1. AlSnSbO6 in P-31c: ML-r2SCAN E_coh 5.1 eV atom⁻¹
2. VNi2PdO in P21/m: ML-r2SCAN E_coh 4.9 eV atom⁻¹
3. Li2NbO3 in Immm: ML-r²SCAN+rVV10 E_coh 5.7 eV atom⁻¹
4. LiCu4In in F-43m: ML-r2SCAN E_coh 3.3 eV atom⁻¹
5. Fe10Si6Sn in I4/mmm: ML-r2SCAN E_coh 4.8 eV atom⁻¹
6. Sc2Ag2Ga in P4/mbm: ML-r2SCAN E_coh 3.7 eV atom⁻¹
7. Li8Sr4Hg3ZnP8 in P-4m2: ML-r2SCAN E_coh 2.9 eV atom⁻¹
8. Hf2SiAu6 in C2/m: ML-r2SCAN E_coh 4.6 eV atom⁻¹